We used a machine-learned model to estimate what the named method would give for every value below; these are not calculations or measurements. Some random noise has been added.

The value we adopt for the ML-HSE06 association energy (energy released on pairing, with all species neutral) of substitutional Cu next to a substitutional Bi atom in Ge is 1.2 eV.
As for a complex of one F atom in place of a host O atom and a single H interstitial at nearest-neighbour separation in zircon, ZrSiO4 (remark: all defects neutral), the defect-defect binding energy with ML-HSE06 comes out at 0.5 eV.
If you need the interfacial work of separation for Al-ended LiAlO2(101) (γ-LiAlO2 structure) covered first with 12.0 atoms of S per square nanometre and then with Fe(110) (remark: this method failed a lab check: a work of adhesion's change between two substrates), ML-r2SCAN+rVV10 gives 0.3 J/m2.
The ML-HSE06 pair binding energy for substitutional H on the F site adjacent to the Co interstitial in fluorite CaF2 (remark: all defects neutral) is about 4.64 eV.
What does ML-r2SCAN+rVV10 give for the work of separation (relaxed separated slabs minus the joined interface, per unit area, with the impurity on its preferred side) of the K(110)/TaN-ended tungsten carbide-type TaN(10-11) boundary decorated with 3.2e14 Al atoms per square centimetre (remark: this method has passed no lab check, and failed one on pairs that react)? about 1.4 J/m².
For the interface between Co(0001) and fluorite-type CaF2(111) containing 6.6 atoms/nm² of Cl (remark: not checked against measurements), the separation energy per unit area (after relaxation, impurity kept on the side that minimizes the energy) at the ML-r2SCAN level of theory is 0.1 J/m².
Next is the complex formed when the Ta_i defect joins the PV complex in Ge, where ML-HSE06 puts the sequential binding energy (energy with which the preformed neutral cluster holds one further neutral interstitial) at 3.37 eV.
For one Na atom in an interstitial position in the first coordination shell of Sb occupying one Zn site in wurtzite ZnO, we find the ML-HSE06 pairing energy (isolated neutral defects minus neutral pair, positive if bound) to be 0.91 eV.
ML-HSE06 predicts the binding energy for a pair of adjacent defects in SiGe (F-43m) comprising one Sc atom in place of a host Si atom and the Re-on-Si substitution (remark: all defects neutral) to be 0.9 eV.
In this work, the binding energy for the 1NN complex of H on a host lattice site with a substitutional Sr atom in Ge (Fd-3m) (remark: all defects neutral) at the ML-HSE06 level is 2.49 eV.
The ML-HSE06 data give the association energy (energy released on pairing, with all species neutral) for one Cl atom in an interstitial position directly beside one Au atom in an interstitial position in In2O3 (Ia-3) as about 1.57 eV.
The ML-HSE06 result for the pairwise binding energy of a defect pair in SrTiO3 (I4/mcm) with a single O vacancy next to a single Cr interstitial (remark: all defects neutral) is about 1.44 eV.
This section concerns a single Cl interstitial and substitutional N on the O site side by side in Sc2O3 (remark: all defects neutral), whose pair binding energy in ML-HSE06 is 1.4 eV.
We consider wurtzite GaN containing interstitial Mn and the Ta_Ga substitutional defect as nearest neighbours (remark: all defects neutral), for which the ML-HSE06 binding energy is 0.91 eV.
Result for Na at an interstitial site located at the SiGe(110)/PdBi2 boundary (remark: an idealized interface), ML-r2SCAN level, interface segregation energy: -1.14 eV.
Using ML-r2SCAN, we find that the relaxed separation work for the Mg(0001)/V-ended A15-type V3Si(001) junction incorporating Cl at a coverage of 3/4 ML (remark: not checked against measurements) is about 0.4 J/m².
The predicted defect-pair binding energy (all species neutral, positive for attraction) for Be substituting for Ga and one S atom in an interstitial position on neighbouring sites in zinc-blende GaAs, using ML-HSE06, is 0.7 eV.
The ML-r2SCAN value of the work of separation for the Ag(001)/IrO2(101) (rutile structure) stack with B at a coverage of 1/3 ML between the layers (remark: not checked against measurements) is 0.8 J/m2.
